ML-r2SCAN gives CuHoPO [P4/nmm] an energy of formation of -1.98 eV per atom.
ML-r2SCAN gives Ir$_{2}$OsTi$_{2}$Ge$_{2}$ [R3m] an energy of formation of -0.70 eV per atom.
ML-r2SCAN gives Sb$_{2}$H$_{3}$As$_{3}$O$_{9}$ [P$\bar{1}$] an energy of formation of -1.19 eV per atom.
ML-r2SCAN gives RhPtBiMgO$_{6}$ [I4/m] an energy of formation of -1.29 eV per atom.
ML-r2SCAN+rVV10 predicts that InTi$_{3}$O [Cmcm] has an energy of formation of -1.30 eV per atom.
ML-r2SCAN+U predicts that Ca2HfVO6 [C2/m] has an energy of formation of -3.32 eV per atom.
ML-r2SCAN+rVV10 predicts that TiZn$_{2}$Te$_{4}$ [Pnnm] has an energy of formation of -0.53 eV per atom.
ML-r2SCAN gives Np$_{4}$KO$_{12}$ [R$\bar{3}$m] an energy of formation of -2.96 eV per atom.
ML-r2SCANh gives NpLi$_{2}$K$_{2}$S$_{4}$ [C2/m] an energy of formation of -1.72 eV per atom.
ML-HSE06 predicts that Hf$_{6}$PbO$_{13}$ [P$\bar{1}$] has an energy of formation of -3.36 eV per atom.
ML-r2SCAN gives Sc$_{8}$Mg$_{8}$Cs$_{7}$FrF$_{48}$ [P2/c] an energy of formation of -3.87 eV per atom.
ML-r2SCAN predicts that Ir$_{6}$Co$_{3}$Zn$_{2}$Ta$_{5}$ [P4/mmm] has an energy of formation of -0.46 eV per atom.
ML-r2SCAN gives Zr2Sn3Si [Pmma] an energy of formation of -0.41 eV per atom.
ML-r2SCAN predicts that Rh$_{3}$GaCu$_{8}$O$_{16}$ [I$\bar{4}$2m] has an energy of formation of -0.86 eV per atom.
ML-r2SCAN predicts that Hg$_{4}$Hf$_{6}$Sb$_{2}$N$_{3}$ [P2$_{1}$/c] has an energy of formation of -0.97 eV per atom.
ML-r2SCAN gives SnGaCa$_{2}$ [Amm2] an energy of formation of -0.67 eV per atom.
ML-PBEsol gives SnMnAg$_{2}$S$_{4}$ [I$\bar{4}$] an energy of formation of -0.31 eV per atom.
ML-r2SCAN+rVV10 predicts that TlGaBiSe [P-3m1] has an energy of formation of -0.26 eV per atom.
ML-r2SCAN gives La2Fe3AgSn4 [P-4m2] an energy of formation of -0.28 eV per atom.
ML-r2SCAN gives BaLaCuO$_{5}$B [P4bm] an energy of formation of -2.73 eV per atom.
ML-r2SCAN gives MoW$_{2}$B$_{4}$ [Immm] an energy of formation of -0.33 eV per atom.
ML-HSE06 gives SnBaSiO$_{5}$ [Pna2$_{1}$] an energy of formation of -2.56 eV per atom.
ML-r2SCAN predicts that PtPdAgSe [Pmmm] has an energy of formation of -0.07 eV per atom.
ML-r2SCAN+U predicts that Cs2NaCrF6 [R-3m] has an energy of formation of -3.15 eV per atom.